# A fitted model's guesses for known or invented materials (not calculations)

ML-r²SCAN predicts that LaW9Pd3 in C2/m has a real permittivity ε′ at 633 nm of 0.3.

ML-r²SCAN predicts that PrGa2Si2 in P-3m1 has a real permittivity ε′ at 633 nm of 4.2.

ML-r²SCAN gives ordered Mg1.2Cd0.8Mn9Bi in R-3m a real permittivity ε′ at 633 nm of -0.3.

ML-r²SCAN gives MnNb6S8 in P-3 a real permittivity ε′ at 633 nm of 11.4.

ML-r²SCAN predicts that ordered SrMg0.5Zn1.5Pt2 in P-4m2 has a real permittivity ε′ at 633 nm of -7.9.

ML-r²SCAN predicts that Ir2AgSn in P4/mmm has a real permittivity ε′ at 633 nm of -0.3.

ML-r²SCAN predicts that Gd2Ti4Si2Ge in P3m1 has a real permittivity ε′ at 633 nm of 4.5.

ML-r²SCAN gives ScPd3C in Pm-3m a real permittivity ε′ at 633 nm of 6.6.

ML-r²SCAN gives Sc5MgIn2 in Cc a real permittivity ε′ at 633 nm of -3.2.

ML-r²SCAN predicts that Pd5In2Ga in Pbam has a real permittivity ε′ at 633 nm of -8.3.

ML-r²SCAN gives SrAuZnSn2 in I-4m2 a real permittivity ε′ at 633 nm of 4.8.

ML-r²SCAN predicts that AgSi2 in Pnnm has a real permittivity ε′ at 633 nm of 9.7.

ML-r²SCAN gives Mg8MnGe2 in C2/m a real permittivity ε′ at 633 nm of -0.9.

ML-r²SCAN gives Mg2Co5AlSi2 in P4/mbm a real permittivity ε′ at 633 nm of -1.5.

ML-r²SCAN gives Fe6CoTa in R-3m a real permittivity ε′ at 633 nm of -0.8.

ML-r²SCAN+rVV10 gives Ga2BiSb in P-4m2 a real permittivity ε′ at 633 nm of 12.5.

ML-r²SCAN gives BaSr9YbCd2Pt2 in P6/mmm a real permittivity ε′ at 633 nm of -7.3.

ML-r²SCAN gives Pd8Zn2Sc in C2/m a real permittivity ε′ at 633 nm of -4.5.

ML-r²SCAN+rVV10 gives ordered Mg2As0.5P0.5Ga in P2/m a real permittivity ε′ at 633 nm of 8.8.

ML-r²SCAN gives Gd2La4GaSn3 in P-4m2 a real permittivity ε′ at 633 nm of 3.7.

ML-r²SCAN predicts that Sc6MoRu in I4/mmm has a real permittivity ε′ at 633 nm of 1.5.

ML-r²SCAN predicts that Ti5FeCo4 in P4/mmm has a real permittivity ε′ at 633 nm of 13.6.

ML-r²SCAN gives Hf3Co4Y in R-3m a real permittivity ε′ at 633 nm of 10.8.

ML-r²SCAN gives MoRh5In4 in P4/mmm a real permittivity ε′ at 633 nm of -2.8.